Estimates, from a fitted model

For each compound: ML-estimated band gap [eV]; ML-estimated highest phonon frequency [cm⁻¹]; ML-estimated Debye temperature [kelvin]
O11 P2 Tl4 (space group P-1, No. 2) is 2.56 1108 270
K2HC2Te2N2Cl (space group P21/c) is 3.04 2697 170
Ho1 I1 S1 is 3.57 297 170
Al1 Rb1 S2 is 4.57 507 220
Ga3 Na1 O6 Sn2 is 2.78 735 320
Zn0.4Cd1.6SiS4 (space group I-42m) is 3.18 537 260
B0.08Fe0.92F3 is 4.03 763 370
Ag6 B11 O22 Rb5 is 3.37 1462 280
HfS0.36Se1.64 is 1.31 286 200
K1 O12 Ta3 V2 is 2.74 1036 370
Cs0.95Rb0.05LaGeSe4 is 2.54 295 160
TmN0.3P0.7 is 1.00 359 350
LiMgP0.81V0.19O4 is 3.91 1139 670
Cl2 Na4 O9 is 6.75 1086 360
F1 N1 Zn2 is 3.28 638 370
Ce2 Cs1 Cu1 O4 is 2.47 631 270
Rb0.08K0.92Cl is 8.27 160 220
Ag2 Cu2 S4 Ti1 is 1.65 413 250
Eu0.7Mg0.3ZrS3 is 1.31 385 300
Fe1 O4 Sc2 is 2.82 671 550
Ca3 O16 P2 S4 is 6.61 1260 380
Al2 Li2 S6 Sn1 is 3.22 500 310
La2Ga0.33Bi0.2Sb0.8S5 is 1.80 376 260
Lu(AlS2)3 is 3.26 487 330
Cd1 Se4 W1 is 1.35 301 160
Bi3 Cl2 Li1 Se4 is 0.93 264 170
Ag10 K6 Se14 Sn3 is 1.60 238 160
Ag1 Cu1 Rh2 Se4 is 0.43 251 190
Ag8 Hf1 O6 (space group Pmn21, No. 31) is 1.50 583 190
Ca3 Ga1 Sb3 (space group Pnma, No. 62) is 0.70 243 250
Cs1 Ge1 Pr1 S4 is 3.29 427 200
Mn1 Na2 Se8 Sn3 (space group Fd-3m, No. 227) is 1.29 250 170